Approximate values from a learned model for known or invented materials (not first-principles results)

formula  space group  system  method  remark  result
Pd1 Si1 Sr2  R3m  -  ML-r²SCAN  -  shear modulus 8.7 GPa
Br5 C1 K2 O1 Os1 (1 0 0)  Pnma  from the bulk band edges  ML-r2SCAN+rVV10  -  ionisation energy 6.34 eV
Li3 Mn5 Na2 O20 Ti5  P-1  -  ML-HSE  -  ε_inf 4.50
Ag2 Al1 In1 Se4  I-4  neutral Se vacancy, μ_Se at the Se-rich limit  ML-r2SCAN+rVV10  -  defect formation enthalpy ΔHf 2.38 eV
cubic SrN2O6(100)/rock-salt terbium nitride (100) junction  -  -  ML-r2SCAN+rVV10  this method failed a lab check  interfacial work of separation 0.47 J/m2
Er1 S6 Sc1 Tm2  P-1  -  ML-r2SCANh  -  static relative permittivity 15.9
Al1 Pb2 Zr5  I4/mcm  -  ML-r²SCAN  -  ħω_p 2.33 eV
scandium(0001)/single-layer α-In2Se3 (tetrahedral indium down) junction  -  -  ML-r2SCAN+rVV10  -  unrelaxed interfacial cleavage energy 6.23 J/m2